crystal & symmetry & case & method & remark & result \\
\hline
thulium cobalt carbide (TmCoC) & P4$_{2}$/mmc & neutral point defect $\mathrm{Va_{C}}$, C-rich & ML-DFT-r2SCAN & - & E$_{form}$ 2.06 eV \\
In$_{9}$B$_{3}$S$_{6}$Br$_{5}$ & Pmmn & - & ML-DFT-r2SCAN & - & predicted bandgap energy 0.00 eV \\
V2CTe2 & P-3m1 & - & ML-r2SCAN+rVV10 & - & incompressibility 57 GPa \\
a-ZrO$_{2}$ covered by crystalline NiRh, interfacial oxygen 2 nm⁻² & - & - & ML-DFT-r2SCAN & a learned potential made the glass; this method failed a lab check & effective gate work function φ$_{m}$,eff 4.98 eV \\
barium radium chloride (BaRa$_{3}$Cl$_{8}$) & Pm$\bar{3}$m & point defect $\mathrm{Ba_{i}}$, in the growth that favours it most & ML-r2SCAN with HSE06 band edges & further charges may be stable & midgap formation energy -1.18 eV \\
lanthanum thulium sulfide (LaTmS$_{3}$) & Pnma & point defect $\mathrm{Mg_{Tm}}$, in the growth that favours it most & ML-r2SCAN+rVV10 with HSE06 band edges & further charges may be stable & midgap formation energy 0.25 eV \\
Hf2TiSi4As2 & Cm & (111) surface & an ML model of the study of adsorption in HSE06 (starting from r2SCAN+rVV10's structures) & - & adsorption energy E$_{ads}$ of CO calculated with the HSE06 hybrid functional -1.18 eV \\
SiO$_{2}$/HfO$_{2}$ (amorphous, oxide dipole layer with Tb/La = 75/25) & - & - & ML-DFT-r2SCAN & a learned potential made the glass; this method failed a lab check; the HfO2 is largely crystalline & V$_{t}$ shift -0.477 V \\